Neural-network predictions for materials that may not exist (not first-principles results)

Formula & Symmetry & Theory & Abbe number V_d \\
\hline
Hf15SrO31 & No. 1 & ML-r2SCAN shifted to the HSE06 gap & 47 \\
BiKF4 & No. 63 & ML-r2SCAN shifted to the HSE06 gap & 36 \\
LiInBaO3 & No. 63 & ML-r2SCAN shifted to the HSE06 gap & 32 \\
SrZnBe2F8 & C2/m & ML-r2SCAN shifted to the HSE06 gap & 122 \\
BaSiN2 & P21/c & ML-r2SCAN shifted to the HSE06 gap & 25 \\
Tc3Mn2Ba5H45 & No. 1 & ML-r2SCAN shifted to the HSE06 gap & 26 \\
Mg2PO4F & No. 9 & ML-r2SCAN shifted to the HSE06 gap & 93 \\
Mn12H18N2O4 & No. 4 & ML-r2SCAN+rVV10 shifted to the HSE06 gap & 9 \\